Estimated by a model fitted to DFT

formula	method	remark	result
film of BaMoO3 (111) on AlPO4 (0001)	ML-r2SCAN+rVV10	this method failed a lab check: work of separation	interface separation energy 2.3 J m-2
Fm-3m Co2FeAl(100) on Pmmn CuTe(001)	ML-r2SCAN+rVV10	-	interface separation energy 2 J m-2
film of Ti5Al2C3 (0001) on TlInSe2 (100)	ML-r2SCAN+rVV10	this method failed a lab check: work of separation	interface separation energy 2.3 J m-2
film of RuAl2 (001) on SrSi6N8 (010)	ML-r2SCAN+rVV10	-	interface separation energy 2.3 J m-2
P63/mcm Zr5Ge3(10-10) on I-42d CuBSe2(101)	ML-r2SCAN+rVV10	this method failed a lab check: work of separation	interface separation energy 2.4 J m-2
film of CuFeO2 (01-12) on LaSeF (10-10)	ML-r2SCAN+rVV10	-	interface separation energy 0.8 J m-2
film of NbIr (100) on Ca2AsI (0001)	ML-r2SCAN+rVV10	this method failed a lab check: work of separation	interface separation energy 0.7 J m-2
film of TbMg (110) on Sr3Ti2O7 (001)	ML-r2SCAN+rVV10	this method failed a lab check: work of separation	interface separation energy 1.5 J m-2
film of MoP (10-10) on Zr2Se (100)	ML-r2SCAN+rVV10	-	interface separation energy 1.7 J m-2
P-3m1 Ti2O(01-11) on Fm-3m Pb(111)	ML-r2SCAN+rVV10	-	interface separation energy 1.7 J m-2
Ta(110) on Si3N4(10−10) (α-silicon nitride structure)	ML-r2SCAN+rVV10	this method failed its lab check	work of interfacial separation per unit area 3.4 J m-2
film of Pt2Ge3 (100) on Y2C (10-14)	ML-r2SCAN+rVV10	-	interface separation energy 2.9 J m-2